crystal & space group & theory & shear modulus μ [GPa] \\
\hline
ZrTi3As2 & I4mm & ML-r2SCAN+D4 & 72 \\